Estimates, from a fitted model

# ML-estimated E_g [electron volts]; ML-estimated Debye temperature [K]; ML-estimated formation energy [eV/atom]; ML-estimated bulk modulus [GPa]; ML-estimated atomic volume [Å^3]
Li1 Mn1 S6 Sb3: 1.34, 229, -0.59, 34, 23
Ba1 Fe2 Se6 Si1: 1.32, 206, -0.9, 37, 25
Rb0.1Na1.9Zn2S3: 3.47, 301, -1.1, 41, 21
TlO0.06Cl0.94: 3.21, 120, -1.0, 20, 30
La1.9Ti0.1O2.28N0.66: 2.69, 361, -3.2, 110, 16.6
LiTa0.1Nb0.9O3 (R3c): 3.88, 520, -2.8, 120, 10.6
Cs2 Mn1 Sn3 Te8: 0.90, 126, -0.53, 16, 39
Ga1.96Cu0.04O3: 4.67, 561, -2.2, 190, 10.5